# Surrogate-model predictions for materials that may not exist (not first-principles results)

Hf<sub>28</sub>H<sub>34</sub>CoSe<sub>4</sub>O<sub>12</sub> (P-1, #2) by ML-r²SCAN+rVV10 → estimated energy band gap 0.00 eV
Cd<sub>3</sub>V<sub>2</sub>Ca<sub>2</sub>Si<sub>2</sub>O<sub>14</sub>(010) (P-1, #2), from the bulk band edges by ML-r²SCAN+U → IP 7.26 eV
a-Zn<sub>0.59</sub>Ti<sub>0.18</sub>In<sub>0.14</sub>W<sub>0.09</sub>O<sub>1.43</sub> by ML-r2SCAN (remark: a learned potential made the glass) → dielectric constant κ (static) 17.3
BeSe (111)A [F-43m] on YSF (0001) [P6<sub>3</sub>/mmc] by ML-r²SCAN+rVV10 with HSE06 band edges → valence band offset (film relative to the substrate) 1.26 eV
crystalline Pd3Ir on amorphous HfSiO4 with 4.5 O/nm² between them by ML-r2SCAN (remark: a learned potential made the glass) → work per unit area to separate the interface without relaxation 1.11 J/m²
ZnS (zinc sulfide) (P6<sub>3</sub>mc, #186), zinc vacancy defect (VZn), defect formation energy minimized over growth conditions by ML-r²SCAN with HSE06 band edges (remark: further charges may be stable) → defect formation energy with E<sub>F</sub> halfway between the VBM and CBM 1.13 eV
a-Si<sub>0.49</sub>Ta<sub>0.33</sub>Na<sub>0.18</sub>O<sub>1.895</sub> by ML-r²SCAN+rVV10 (remark: a learned potential made the glass) → E<sub>form</sub> -2.92 eV/atom
LaRh2 on 3C-SiC(001) by ML-r2SCAN → energy per unit interface area 1.09 J/m²